Properties predicted by machine learning:

We ran ML-r²SCAN+rVV10 on PtRe4Si2 in Cmmm and found that its shear modulus is 150 GPa.
When BeSiN2 in Pna2_1 is calculated with ML-r²SCAN+rVV10, the shear modulus is 193 GPa.
We ran ML-DD-RSH-CAM with spin-orbit coupling on MgAl2B28 in Cm and found that its predicted band gap is 1.34 eV.
We ran ML-DFT-r2SCAN on crystalline Ta3ZrN4/HfO2, interfacial oxygen 7 nm⁻² (remark: a learned potential made the glass) and found that its unrelaxed Wad is 4.41 J m⁻².